Properties predicted by machine learning for known or invented materials (not calculations)

[ML-r²SCAN with HSE06 band edges] GaP (F-43m), V on Ga's site, in the growth that favours it most (remark: further charges may be stable): formation energy with Fermi level in mid gap = 1.6 eV
[ML-DFT-r2SCAN] Li2O2 (Amm2), (111) surface: surface energy = 0.7 J/m2
[ML-DFT-r2SCAN] MoY₄ (I4/m): plasma frequency = 2.3 eV
[ML-DFT-r2SCAN] Lu₂Mn₃S₁₂Sb₄ (P1̄): mean electron mass = 0.6 m_e
[ML-r²SCAN+U+rVV10] Br₄CoCu₂ (I4̄2m), (102) face: ionization energy = 5.9 eV
[ML-DD-RSH-CAM] Al₂GaSe₃ (P3̄1m), substitutional Zr on the Ga site (Zr_Ga) (remark: further charges may be stable): transition level above valence band (0/-1) = 2.4 eV
[ML-r²SCAN+rVV10] cubic KNiF₃(110) on top of anosovite-type Ta₃N₅(110) (remark: this method failed a lab check): work of separation = 1.3 J/m²
[ML-DFT-r2SCAN] Co₂GePd₄PtTi₂ (I4/mmm): energy of formation = -0.5 eV/atom